Machine-learning estimates, not calculations

formula; method; remark; work of separation per unit area [J m-2]
Dy(10-10) grown on SrO(100); ML-predicted r2SCAN+rVV10; this method failed a lab check: work of separation; 1.23
NiSi(111) grown on ScNbO4(110); ML-predicted r2SCAN+rVV10; this method failed a lab check: work of separation; 1.42
Ru(10-10) grown on SrCN2(01-12); ML-predicted r2SCAN+rVV10; this method failed a lab check: work of separation; 1.19
WTe2(001) grown on Ta(110); ML-predicted r2SCAN+rVV10; -; 1.68
P-3m1 HfS2(0001) on I41/amd TiO2(101); ML-predicted r2SCAN+rVV10; -; 0.27
Pca21 PtGeSe(010) on Fm-3m ZrO2(110); ML-predicted r2SCAN+rVV10; -; 0.53
Au(111) grown on Ta4AlC3(0001); ML-predicted r2SCAN+rVV10; -; 3.92
Nb(100) grown on Ca2Ta2O7(100); ML-predicted r2SCAN+rVV10; this method failed a lab check: work of separation; 1.63
PtTe2(0001) grown on Cu(100); ML-predicted r2SCAN+rVV10; -; 1.49
Ir4Si5(100) grown on TiSi2(010) (Cmcm); ML-predicted r2SCAN+rVV10; -; 2.99
Ir3Si(001) grown on MgS(100); ML-predicted r2SCAN+rVV10; this method failed a lab check: work of separation; 1.6
NiB(010) grown on BaZnO2(01-12); ML-predicted r2SCAN+rVV10; this method failed a lab check: work of separation; 1.18
Fm-3m Rh2P(111) on P4/mmm CoPt(100); ML-predicted r2SCAN+rVV10; -; 3.15
ThN(100) grown on GaAs(100); ML-predicted r2SCAN+rVV10; this method failed a lab check: work of separation; 1.83
Ti3Al(20-21) grown on WC(11-20); ML-predicted r2SCAN+rVV10; -; 5.51
K(100) grown on CaCd2As2(0001); ML-predicted r2SCAN+rVV10; this method failed a lab check: work of separation; 0.65